Estimates for ideal, clean interfaces

According to ML-estimated r2SCAN+rVV10, tetragonal CoPt(101)/trigonal SrMg2As2(10-11) (remark: this method failed a lab check: work of separation) has a work of separation W_sep of 1.42 J m-2.
According to ML-estimated r2SCAN+rVV10, cubic GaSb(110)/cubic ZnS(110) has a work of separation W_sep of 0.37 J m-2.
At the ML-estimated r2SCAN+rVV10 level, zinc-blende BeTe(110)/tetragonal CdSnP2(100) shows a work of separation W_sep of 0.52 J m-2.
According to ML-estimated r2SCAN+rVV10, tetragonal Ta2Si(211)/hexagonal Co(0001) has a work of separation W_sep of 4.48 J m-2.
According to ML-estimated r2SCAN+rVV10, Hf(0001) on a B-terminated ReB2(0001) substrate (remark: this method has passed no lab check, and failed one on pairs that react) has a work of separation W_sep of 5.09 J m-2.
At the ML-estimated r2SCAN+rVV10 level, hexagonal Ti5Si3(10-11)/tetragonal PdHg(110) shows a work of separation W_sep of 3 J m-2.
At the ML-estimated r2SCAN+rVV10 level, cubic SrMg(111)/orthorhombic TiGe2(010) shows a work of separation W_sep of 1.72 J m-2.
According to ML-estimated r2SCAN+rVV10, cubic FeRh(111)/hexagonal ZrB2(0001) has a work of separation W_sep of 4.67 J m-2.
At the ML-estimated r2SCAN+rVV10 level, tetragonal TiAl3(112)/orthorhombic Pt2Ge3(100) shows a work of separation W_sep of 2.89 J m-2.
At the ML-estimated r2SCAN+rVV10 level, I4/mmm In(101) on Fd-3m SrPd2(100) shows a work of separation W_sep of 2.22 J m-2.
According to ML-estimated r2SCAN+rVV10, tetragonal Ti5Te4(100)/hcp Tl(10-11) has a work of separation W_sep of 0.54 J m-2.
At the ML-estimated r2SCAN+rVV10 level, cubic LaPt2(110)/C15 LuIr2(110) shows a work of separation W_sep of 4.25 J m-2.
According to ML-estimated r2SCAN+rVV10, orthorhombic PtSi(100)/tetragonal HfO2(001) (remark: this method failed a lab check: work of separation) has a work of separation W_sep of 1.2 J m-2.
At the ML-estimated r2SCAN+rVV10 level, P63/mmc Ta2GaC(0001) on P63/mcm Hf5Ge3(0001) shows a work of separation W_sep of 4.37 J m-2.
According to ML-estimated r2SCAN+rVV10, wurtz-stannite Cu2ZnSiS4(010)/hexagonal InN(0001)A has a work of separation W_sep of 0.97 J m-2.
At the ML-estimated r2SCAN+rVV10 level, F-43m BP(110) on R-3m Tl2O(0001) shows a work of separation W_sep of 0.4 J m-2.
According to ML-estimated r2SCAN+rVV10, α-Pa(110)/tetragonal Zr3Si(100) has a work of separation W_sep of 3.4 J m-2.
According to ML-estimated r2SCAN+rVV10, trigonal Zr5Te6(10-10)/tetragonal Ba2PbO4(112) (remark: this method failed a lab check: work of separation) has a work of separation W_sep of 2.49 J m-2.
At the ML-estimated r2SCAN+rVV10 level, D0a TaNi3(001)/rhombohedral InF3(0001) (remark: this method failed a lab check: work of separation) shows a work of separation W_sep of 1.26 J m-2.
At the ML-estimated r2SCAN+rVV10 level, triclinic Bi4O7(010)/cubic CdF2(111) shows a work of separation W_sep of 0.52 J m-2.
At the ML-estimated r2SCAN+rVV10 level, P4/nmm ZrS(001) on I4/mmm Li2CN2(100) (remark: this method failed a lab check: work of separation) shows a work of separation W_sep of 0.6 J m-2.
At the ML-estimated r2SCAN+rVV10 level, L12 ScRh3(100)/cubic RbCl(110) (remark: this method failed a lab check: work of separation) shows a work of separation W_sep of 0.61 J m-2.
At the ML-estimated r2SCAN+rVV10 level, tetragonal CuGaS2(110)/cubic Rb2TeCl6(110) shows a work of separation W_sep of 0.35 J m-2.
According to ML-estimated r2SCAN+rVV10, Pmc21 InGaN2(010) [wurtzite (10-10)] on P63mc AlN(11-20) has a work of separation W_sep of 2.1 J m-2.